# Approximate values from a learned model for materials that may not exist (not calculations)

[ML-DFT-r2SCAN] Y2Au on Si(110): interface energy per unit area = -0.16 J m⁻²